These calculated values have been blurred a little, so none is exact

With approximate HSE06, we obtain for the Sr_La-V_La pair in hexagonal La2O3 (remark: Sr_La–v_La(+1) can rearrange into a lower defect; the host may rearrange around Sr_La–v_La(+1); a lower state of Sr_La–v_La(+1) may be missing; the host may rearrange around Sr_La(+1); the host may rearrange around v_La(0)) an energy released by the reaction Sr_La(+1) + v_La(0) → Sr_La–v_La(+1) of 1.83 eV. Calculations on the Ag-on-Zn substitution and Mg occupying one Zn site on neighbouring sites in wurtzite ZnO with approximate HSE06 yield a pair binding energy for a Fermi level at the valence band's top of 0.03 eV. With approximate HSE06, we obtain for the Mn-on-Ga substitution next to an extra Be atom between lattice sites in wurtzite GaN a binding energy of the neutral pair of 2.59 eV. Calculations on P substituting for Si in the first coordination shell of a single O vacancy in zircon, ZrSiO4 with approximate HSE06 yield an association energy for P_Si(-1) + v_O(-2) → P_Si–v_O(-3) of 1.69 eV. With approximate HSE06, we obtain for a single Sr vacancy in the first coordination shell of a single Sr vacancy in tetragonal SrTiO3 (remark: sensitive to the host's soft mode; the perfect host can distort, which the reference lacks; the host may rearrange around v_Sr–v_Sr(0); the host may rearrange around v_Sr(0)) a pair binding energy for a Fermi level at the host's own trapped hole's level of 0.44 eV. Calculations on a missing Y atom beside a Si atom occupying an Y site in bixbyite Y2O3 with approximate HSE06 yield a stabilization energy of the pair in Si_Y(+1) + v_Y(-3) → Si_Y–v_Y(-2) of 1 eV. Calculations on the B_Si-C_Si complex in 3C-SiC with approximate HSE06 yield a neutral complex dissociation energy of 0.78 eV. With approximate HSE06, we obtain for Se on Si's site next to Sn on Si's site in silicon an energy lowering upon pairing, Se_Si(+2) + Sn_Si(0) → Se_Si–Sn_Si(+2) of 0.48 eV. With approximate HSE06, we obtain for the Cu_i defect adjacent to Zn at a site normally held by Al in alpha-Al2O3 (R-3c) (remark: Zn_Al–Cu_i can rearrange into a lower defect) a neutral binding energy of 7.82 eV. Calculations on F on O's site next to N on O's site in anatase TiO2 with approximate HSE06 (remark: F_O–N_O(+6) has rearranged away from the named sites; F_O–N_O(+6) may not be converged) yield a binding energy associated with F_O(+1) + N_O(+5) → F_O–N_O(+6) of -0.74 eV. With approximate HSE06, we obtain for F replacing a S atom paired with N in place of one S atom in bulk 2H-MoS2 a binding energy of the pair in charge state -1 of 0.51 eV. Calculations on C at a site normally held by B as a nearest neighbour of one H atom in an interstitial position in BN (F-43m) with approximate HSE06 yield an equilibrium binding energy at mid-gap of 0.65 eV. Calculations on the In-on-Zn substitution directly beside H at an interstitial site in zinc-blende ZnSe (F-43m) with approximate HSE06 yield a binding energy in the neutral charge state of 1.46 eV. Calculations on the Ga_Sb-H_i pair in zinc-blende GaSb (F-43m) with approximate HSE06 (remark: Ga_Sb(0) may not be converged) yield a E_B (neutral) of 2.14 eV. Calculations on the Ga-on-Zn substitution next to Ga on the Zn sublattice in crystalline InGaZnO4, with Ga and Zn ordered in rows with approximate HSE06 yield a binding energy (Fermi level at the valence band's top) of -0.29 eV. Calculations on the P_Si-O_i complex in β-Si3N4 with approximate HSE06 yield a fixed-charge binding energy for P_Si(+1) + O_i(0) → P_Si–O_i(+1) of 0.03 eV. With approximate HSE06, we obtain for the Zn_Ga substitutional defect with the V_P defect as its nearest neighbour in zinc-blende GaP (F-43m) (remark: v_P can rearrange into a lower defect) a binding energy (positive if they attract) (Zn_Ga(-1) + v_P(+3) → Zn_Ga–v_P(+2)) of 1.3 eV. With approximate HSE06, we obtain for a complex of substitutional oxygen on the arsenic sublattice and silicon replacing an aluminum atom in zinc-blende AlAs (F-43m) a binding energy (positive if they attract) (Fermi level at the valence band's top) of -1.02 eV. Calculations on Mg on Al's site next to N on O's site in rhombohedral LaAlO3 with approximate HSE06 yield a complex binding energy, Mg_Al(-1) + N_O(-1) → Mg_Al–N_O(-2) of -0.78 eV. With approximate HSE06, we obtain for the Sc_Hf-Y_Hf pair in monoclinic HfO2 a pair binding energy at total charge 0 of 1.05 eV. Calculations on Ca occupying one Al site with the Ge_Al substitutional defect as its nearest neighbour in 2H-AlN with approximate HSE06 yield a fixed-charge binding energy for Ca_Al(-1) + Ge_Al(+1) → Ca_Al–Ge_Al(0) of 0.81 eV. Calculations on a single In vacancy as a nearest neighbour of H at an interstitial site in bixbyite In2O3 (Ia-3) with approximate HSE06 yield a binding energy with the Fermi level at the conduction band's bottom of 2.47 eV. Calculations on C on Si's site next to Ge on Si's site in α-quartz SiO2 with approximate HSE06 (remark: the host may rearrange around C_Si–Ge_Si(-2)) yield a fixed-charge binding energy for C_Si(0) + Ge_Si(-1) + e⁻ → C_Si–Ge_Si(-2) of 1.99 eV. With approximate HSE06, we obtain for a K atom occupying a Sn site paired with Y substituting for Sn in litharge-type SnO a complex binding energy with E_F at the conduction band's bottom of 0.32 eV.